compound, symmetry, system, theory, work function Φ [eV]
UV2Al20, Fd-3m, (331) surface, ML-r²SCAN, 4.2